Q: What does ML-r2SCAN + SOC give for FrCs3Zn4I12 (space group P213)?
A: The electronic band gap at the r2SCAN+SOC level is 3.0 eV.

Q: What does ML-r2SCAN + SOC give for PbSiC2 (space group I-42d)?
A: The electronic band gap at the r2SCAN+SOC level is 0.9 eV.

Task: estimate the ML-r2SCAN + SOC result for Na4CdBr6 (space group R-3c).
Answer: electronic band gap at the r2SCAN+SOC level 3.7 eV

Task: estimate the ML-r2SCAN + SOC result for GaMo3S6 (space group Imm2).
Answer: electronic band gap at the r2SCAN+SOC level 0.6 eV

Task: estimate the ML-r2SCAN + SOC result for C6H11NO2 (space group P-1).
Answer: electronic band gap at the r2SCAN+SOC level 5.3 eV

Q: What does ML-r2SCAN + SOC give for Na3YSe3 (space group P21/c)?
A: The electronic band gap at the r2SCAN+SOC level is 2.8 eV.

Q: What does ML-r2SCAN + SOC give for LuAg(SiO3)2 (space group C2/c)?
A: The electronic band gap at the r2SCAN+SOC level is 3.1 eV.

Q: What does ML-r2SCAN + SOC give for Cl7P10H (space group P-62m)?
A: The electronic band gap at the r2SCAN+SOC level is 2.8 eV.